However they are worded, all statements below give machine-learned estimates of the named method's results, not calculations or measurements. Some random noise has been added.

Based on ML-predicted r2SCAN, the segregation energy (final minus initial energy as the dopant leaves the semiconductor interior for the best interface site) for interstitial Zr at the interface between Ni5Ga3 (relaxed from COD 1523251) and Si(001) (remark: an idealized interface) is estimated at -2.3 eV.
This section concerns the ScCo/Si(110) interface with the Fe interstitial (remark: an idealized interface), whose segregation energy (minimum dopant energy over interface sites minus its energy within the semiconductor) in ML-predicted r2SCAN is -2.3 eV.
If ML-predicted r2SCAN is used for Pt at an interstitial site at the interface of SiGe(110) with an overlayer of Tm (hcp) (remark: an idealized interface), the resulting bulk-to-interface segregation energy is -2.9 eV.
The segregation energy per atom (most stable interface position minus a position inside the semiconductor) obtained with ML-predicted r2SCAN for Se occupying one Si site in the interfacial region of amorphous Dy2O3/SiGe(001) (remark: an idealized interface; a learned potential made the glass) is about -0.80 eV.
The ML-predicted r2SCAN data give the segregation energy (dopant energy at the best interface site minus that inside the semiconductor) for Si substituting for Ge located at the Ge(110)/Ir2Si boundary (remark: an idealized interface) as -0.5 eV.
[ML-predicted r2SCAN] The dopant segregation energy (positive if the dopant prefers the semiconductor interior to every interface site) for one Ag atom in an interstitial position at the boundary between Ge(001) and a film of Mo (remark: an idealized interface) is -2.13 eV.
For an extra Al atom between lattice sites in the interfacial region of Zn/Si(111) (remark: an idealized interface), the dopant segregation energy (best interface site relative to the semiconductor interior, negative if the interface is preferred) at the ML-predicted r2SCAN level of theory is -2.00 eV.
The value we adopt for the ML-predicted r2SCAN segregation energy of Fe3Si on SiGe(110) with the C-on-Si substitution at the interface (remark: an idealized interface) is -0.5 eV.
